# Values estimated by a neural network for materials that may not exist (not first-principles results)

| Compound | Space group | Functional | Predicted band gap [eV] |
|---|---|---|---|
| CaSc3Pd4 | #123 | ML-r²SCAN | 0.00 |